Surrogate-model predictions

Q: What does estimated r2SCAN+rVV10 give for Ni₃N(112̄1)/Sn(110)?
A: The ideal work of separation is 2.7 J/m^2.

Task: estimate the estimated r2SCAN+rVV10 result for Fe₃Si(100)/Au(110).
Answer: ideal work of separation 3.8 J/m^2

Q: What does estimated r2SCAN+rVV10 give for I4/mmm Pa(110) on P42/mnm TaO2(110)?
A: The ideal work of separation is 3.4 J/m^2.

Q: What does estimated r2SCAN+rVV10 give for Ti₃InN(100)/Ge(111) (remark: this method failed a lab check: work of separation)?
A: The ideal work of separation is 2.3 J/m^2.

Task: estimate the estimated r2SCAN+rVV10 result for Mo₅Si₃(101)/HfW₂(111).
Answer: ideal work of separation 5.5 J/m^2

Q: What does estimated r2SCAN+rVV10 give for TaTe₂(201̄)/CrSb(0001)?
A: The ideal work of separation is 1.1 J/m^2.

Q: What does estimated r2SCAN+rVV10 give for PtSi(100)/GeS(100) (remark: this method failed a lab check: work of separation)?
A: The ideal work of separation is 1.1 J/m^2.

Task: estimate the estimated r2SCAN+rVV10 result for Mo₂C(010)/YPt₂(111).
Answer: ideal work of separation 3.8 J/m^2